Properties predicted by machine learning (not first-principles results).

Q: What does ML-r2SCAN+U and HSE06 give for V₂Gd₅O₁₂ [No. 5]?
A: The static εr is 18.1.

Q: What does an ML model of a dielectric-dependent hybrid with spin–orbit coupling give for the junction between BaTiO₃ and LaGaO₃ on GdScO₃(001) (remark: this method failed a lab check)?
A: The conduction band lineup (LaGaO₃ measured from BaTiO₃) is 2.09 eV.

Q: What does ML-r2SCAN give for the (001) surface of BaRh2S2 [I4/mmm]?
A: The work function is 1.37 eV.

Task: estimate the ML-r2SCAN result for AuHf₂P₁₆ [No. 12].
Answer: estimated band gap 0.00 eV

Task: estimate the ML-r2SCAN+rVV10 result for Pb₃CaOSe₃ [No. 123].
Answer: estimated band gap 0.41 eV

Task: estimate the ML-r2SCAN+rVV10 with HSE06 band edges result for R-3m Sr2NBr(10-14) on P42/mnm TiO2(100).
Answer: valence band lineup (Sr₂NBr measured from TiO₂) 2.47 eV

Q: What does ML-r2SCAN give for amorphous Al70Si16Ti14 oxide (remark: a learned potential made the glass)?
A: The E_form is -3.09 eV atom⁻¹.

Task: estimate the ML-r2SCAN result for Ga₂AsP(001) with a ScSb overlayer.
Answer: interfacial energy σ 0.36 J m⁻²